Estimates for ideal, clean interfaces

| Formula | Method | Remark | Work of separation [J/m²] |
|---|---|---|---|
| P6/mmm VB2(10-12) on P-6m2 MoC(10-10) | ML-estimated r²SCAN+rVV10 | - | 4.32 |
| Pm-3m LaZn(110)/Fm-3m YH2(111) | ML-estimated r²SCAN+rVV10 | - | 1.28 |
| Ir(111)/YVO4(110) (zircon structure) interface | ML-estimated r²SCAN+rVV10 | this method failed a lab check: a work of adhesion's change between two substrates | 0.97 |
| Immm RbO(013)/P-3m1 SrMg2Sb2(0001) | ML-estimated r²SCAN+rVV10 | - | 0.39 |